Output of a DFT surrogate for known or invented materials

We ran ML-r2SCAN on ordered MgSe$_{0.5}$S$_{0.5}$ (P$\bar{4}$m2) and found that its bulk modulus K is 55 GPa.
When a (11$\bar{1}$)-oriented surface of C$_{11}$H$_{14}$N$_4$O$_2$ (P1) (from the bulk band edges) is calculated with ML-r2SCAN, the E$_{vac}$ − E$_{VBM}$ is 5.7 eV.
When MnPtF$_5$ (C2/c) is calculated with ML-r2SCAN, the electron effective mass m* is 1.5 m_0.
When LiBaLaBr$_6$ (P$\bar{3}$1c) is calculated with an ML model of an optimally tuned hybrid with spin-orbit coupling, the estimated energy band gap is 7.4 eV.
We ran ML-DD-r²SCANH with spin-orbit coupling on Ga$_6$SnTe$_{10}$ (C2) and found that its estimated energy band gap is 1.3 eV.
We ran ML-r²SCAN+rVV10 on a neutral O vacancy in YAgO$_2$ (P$\bar{4}$2$_1$m) (O-rich limit) and found that its ΔE$_f$ is 3.9 eV.
When non-crystalline Ge$_{17}$Si$_{14}$N$_8$H$_{61}$ (at.%, 2.481 g/cc) is calculated with ML-r²SCAN+rVV10 (remark: a learned potential made the glass), the Young modulus is 123 GPa.
We ran ML-r2SCAN on crystalline HfTaN$_2$/Al$_2$O$_3$, with 4.5 O/nm² at the interface (remark: a learned potential made the glass) and found that its unrelaxed W$_{sep}$ is 4.5 J m-2.